Estimates for ideal, clean interfaces

Crystal & Method & Remark & Result \\
\hline
orthorhombic CaSnO3(100) with a cubic Co3O4(100) overlayer & ML-predicted r²SCAN+rVV10 & - & work of separation (WoS) 2.08 J m-2 \\
Cu(111)/B-ended TiB2(0001) (aluminium diboride type) interface & ML-predicted r²SCAN+rVV10 & this method has passed no lab check, and failed one on pairs that react & interfacial cleavage energy 4.1 J m-2 \\
cubic CaS(100) with a L-Mg2NF(001) overlayer & ML-predicted r²SCAN+rVV10 & - & work of separation (WoS) 1 J m-2 \\
P-6m2 NbN(10-10) on I-43d Bi4Si3O12(110) & ML-predicted r²SCAN+rVV10 & this method failed a lab check: work of separation & work of separation (WoS) 1.08 J m-2 \\
P-6m2 NbN(10-10) on Pnma Cs2S(101) & ML-predicted r²SCAN+rVV10 & this method failed a lab check: work of separation & work of separation (WoS) 0.56 J m-2 \\
R-3m Ca2PI(10-14) on Fm-3m SnF3(100) & ML-predicted r²SCAN+rVV10 & - & work of separation (WoS) 0.65 J m-2 \\
Fm-3m Ir(111) on Pm-3n Nb3Sn(110) & ML-predicted r²SCAN+rVV10 & - & work of separation (WoS) 5.83 J m-2 \\
t-HfO2(001) with a rhombohedral NaErS2(10-14) overlayer & ML-predicted r²SCAN+rVV10 & - & work of separation (WoS) 0.76 J m-2 \\
P63/mmc Ti2GaN(0001) on P4/mmm TlAlF4(001) & ML-predicted r²SCAN+rVV10 & this method failed a lab check: work of separation & work of separation (WoS) 0.43 J m-2 \\
tetragonal Bi2O2Te(101) with a tetragonal Pr2O2Te(101) overlayer & ML-predicted r²SCAN+rVV10 & - & work of separation (WoS) 1.29 J m-2 \\
Pa-3 ZnSe2(100) on Pca21 PtGeSe(010) & ML-predicted r²SCAN+rVV10 & - & work of separation (WoS) 1.1 J m-2 \\
P6/mmm MgB2(10-10) on Fm-3m MgO(100) & ML-predicted r²SCAN+rVV10 & this method failed a lab check: work of separation & work of separation (WoS) 2.11 J m-2 \\
cubic Ba3SnO(100) with a full-Heusler Co2FeAl(100) overlayer & ML-predicted r²SCAN+rVV10 & - & work of separation (WoS) 2.37 J m-2 \\
hexagonal MoSe2(0001) with an inverse perovskite Ti3InN(110) overlayer & ML-predicted r²SCAN+rVV10 & this method failed a lab check: work of separation & work of separation (WoS) 1.8 J m-2 \\
cubic MgPd(100) with a hcp Er(0001) overlayer & ML-predicted r²SCAN+rVV10 & - & work of separation (WoS) 3.5 J m-2 \\
TiO2(101) [P42/mnm] with a cubic TiRu(100) overlayer & ML-predicted r²SCAN+rVV10 & this method failed a lab check: work of separation & work of separation (WoS) 3.28 J m-2 \\